Predictions of a model fitted to DFT for possibly hypothetical materials (not simulated directly)

Mn₂Pt₅Au₅(3 1 -3) in C2/m by ML-RPBE => adsorption energy of CO by RPBE -1.34 eV
CsAl₂₁Ga₈Sb₂P₂₈(1 0 2) in I-42m by ML-RPBE => adsorption energy of N by RPBE 0.13 eV
BaAgC(1 0 -1) in P2₁/c by ML-RPBE => adsorption energy of O by RPBE -0.51 eV
Hg₄TeS₃(1 0 3) in I-42m by ML-BEEF-vdW, on RPBE's structures => adsorption energy of H by BEEF-vdW 0.46 eV
Ni₂Pt₈Au(0 0 1) in C2/m by ML-r2SCAN => adsorption energy of NH3 by r2SCAN -0.99 eV
Hf₂Ta₄C₅(1 0 -1) in C2/c by an ML model of the study of adsorption in HSE06+D4 (starting from r2SCAN's structures) => adsorption energy of Cl by HSE06+D4 -2.16 eV
MgPa3In3Te5Ru8 in Fm-3m, (111) surface by ML-BEEF-vdW, on RPBE's structures => adsorption energy of H by BEEF-vdW -0.54 eV
YAgAu₂(1 0 0) in Fm-3m by ML-BEEF-vdW, on RPBE's structures => adsorption energy of H by BEEF-vdW -0.04 eV
Ca₃TiNi₆H₁₀(0001) in P-3m1 by ML-RPBE => adsorption energy of H by RPBE -0.21 eV
Ca₂ScN₂(01-13) in P-3m1 by an ML model of the study of adsorption in HSE06 (starting from r2SCAN's structures) => adsorption energy of H by HSE06 -1.05 eV
V2Cu9Ni4O24 in C2, (10-1) surface by ML-RPBE => adsorption energy of H by RPBE -2.00 eV
CrPt₃(3 1 0) in Pm-3m by ML-BEEF-vdW, on RPBE's structures => adsorption energy of Cl by BEEF-vdW -1.18 eV
BaPdAl₃(1 0 0) in I4mm by ML-RPBE => adsorption energy of OOH by RPBE 2.03 eV
Mg₂Pt₃Ge(0001) in R-3m by an ML model of the study of adsorption in HSE06+D4 (starting from r2SCAN's structures) => adsorption energy of Cl by HSE06+D4 -1.41 eV
Sc₃MgCu₄(0 0 1) in P4/mmm by ML-RPBE => adsorption energy of O by RPBE -2.32 eV
V3Fe2C in P4132, (110) surface by ML-r2SCAN => adsorption energy of CO by r2SCAN -2.69 eV
LiTi₃Rh₆S₂₀(10-11) in R-3 by ML-RPBE => adsorption energy of O by RPBE 0.94 eV
Ti₄V₂Ge₃N₃(0 1 0) in Pmm2 by an ML model of the study of adsorption in HSE06+D4 (starting from r2SCAN's structures) => adsorption energy of H by HSE06+D4 -0.18 eV
RhGe in I41/amd, (112) surface by ML-RPBE => adsorption energy of O by RPBE 0.92 eV
V₅CrRu₂(1 1 0) in I4/mmm by ML-RPBE => adsorption energy of OH by RPBE -1.56 eV
Co2Ni5Ga4Sb4 in R-3m, (01-111) surface by ML-RPBE => adsorption energy of C by RPBE 2.90 eV
LaNbC₂(10-14) in R-3m by ML-r2SCAN => adsorption energy of H by r2SCAN -0.96 eV
MnSn₂O₆(0 0 1) in I-42m by ML-RPBE => adsorption energy of O by RPBE 3.13 eV
TiIr in Pm-3m, (310) surface by ML-r2SCAN => adsorption energy of F by r2SCAN -2.19 eV
Pd₇SnSb₂(1 1 4) in I4/mmm by ML-RPBE => adsorption energy of C by RPBE 3.30 eV
Dy2MnPtO6 in P21/c, (010) surface by ML-RPBE => adsorption energy of H by RPBE -0.85 eV
manganese metal(1 1 1) in Fm-3m by ML-RPBE => adsorption energy of H by RPBE -0.57 eV
BaMgAgSb₂(0 0 1) in I-4m2 by an ML model of the study of adsorption in HSE06+D4 (starting from r2SCAN's structures) => adsorption energy of O by HSE06+D4 0.34 eV
Sr5Ta12Al20 in C2/m, (001) surface by an ML model of the study of adsorption in HSE06 (starting from r2SCAN's structures) => adsorption energy of O by HSE06 -1.82 eV
Ca₂NiAg₂(0 1 0) in Cmcm by ML-RPBE => adsorption energy of N by RPBE 0.23 eV
Au3AsTe4 in P-43m, (111) surface by ML-BEEF-vdW, on RPBE's structures => adsorption energy of CO by BEEF-vdW -0.30 eV
Hf₄Nb₆ZnCuNi₂(0 0 1) in Fmmm by ML-RPBE => adsorption energy of CO by RPBE -2.42 eV